Estimates for ideal, clean interfaces

Fm-3m Ir(111) on Fm-3m Mg2Sn(111) by ML-estimated r2SCAN+rVV10 (remark: this method failed a lab check: work of separation) → W_sep 2.7 J m-2
Fd-3m HfMo2(110) on Fm-3m HgF2(110) by ML-estimated r2SCAN+rVV10 (remark: this method failed a lab check: work of separation) → W_sep 5 J m-2
P63/mmc Dy(10-11) on top of R3m MoS2(0001) by ML-estimated r2SCAN+rVV10 (remark: this method failed a lab check: work of separation) → W_sep 1.7 J m-2
C-terminated Ti3AlC(111) covered by Cu(111) by ML-estimated r2SCAN+rVV10 (remark: this method has passed no lab check, and failed one on pairs that react) → W_sep 3.4 J m-2
TiO2-terminated SrTiO3(001) covered by Fe(110) by ML-estimated r2SCAN+rVV10 (remark: this method failed a lab check: a work of adhesion's change between two substrates) → W_sep 1.9 J m-2
Fm-3m Cu(100) on top of P41212 SiO2(100) by ML-estimated r2SCAN+rVV10 (remark: this method failed a lab check: work of separation) → W_sep 2 J m-2
P6/mmm LaGa2(10-12) on I-42m Cu2CdSiTe4(001) by ML-estimated r2SCAN+rVV10 (remark: this method failed a lab check: work of separation) → W_sep 1.6 J m-2
P63/mmc Pm(0001) on top of Cmcm ScSi(001) by ML-estimated r2SCAN+rVV10 → W_sep 2.2 J m-2
Fd-3m C(100) on top of I-42d AgGaS2(101) by ML-estimated r2SCAN+rVV10 → W_sep 2.4 J m-2
Pm-3m FeNi3(100) on top of Pm-3n V3Sb(111) by ML-estimated r2SCAN+rVV10 → W_sep 4.6 J m-2
Pm-3m MgAg(100) on top of Cmcm InPO4(010) by ML-estimated r2SCAN+rVV10 (remark: this method failed a lab check: work of separation) → W_sep 2.2 J m-2
Pnma PtSi(101) on top of Fm-3m ZrN(100) by ML-estimated r2SCAN+rVV10 → W_sep 2.5 J m-2
Pmmn Ag3Sn(100) on top of Immm Sr2PdO3(001) by ML-estimated r2SCAN+rVV10 (remark: this method failed a lab check: work of separation) → W_sep 0.7 J m-2
Cmcm YGe3(010) on P63mc KSnAs(10-10) by ML-estimated r2SCAN+rVV10 (remark: this method failed a lab check: work of separation) → W_sep 1.2 J m-2
P-3m1 Pd3P2S8(0001) on top of P-3m1 SnSe2(0001) by ML-estimated r2SCAN+rVV10 → W_sep 0.1 J m-2
Im-3m Mo(110) on top of Pnma La2TiO5(100) by ML-estimated r2SCAN+rVV10 (remark: this method failed a lab check: work of separation) → W_sep 1.8 J m-2